Task: estimate the ML-r²SCAN result for an isolated Ge impurity in Ni.
Answer: heat of solution with respect to the pure elemental solute -0.78 eV